Rough figures, taken from calculations and perturbed at random

With approximate HSE06, we obtain for substitutional phosphorus on the silicon sublattice next to a Ti_Si substitution in 4H-SiC (P63mc) a +1/0 ionization level above the VBM of 2.44 eV.
Calculations on the nearest-neighbour pair of the C_Ga substitutional defect and Li substituting for Ga in wurtzite GaN with approximate HSE06 yield a 0/-1 charge-state transition energy above the VBM of 1.77 eV.